These calculated values have been blurred a little, so none is exact

approximate HSE06 gives a defect pair of a substitutional aluminum atom and the vacancy in diamond cubic elemental silicon (Fd-3m) a binding energy (positive if they attract) (Al_Si(-1) + v_Si(+1) → Al_Si–v_Si(0)) of 1.52 eV.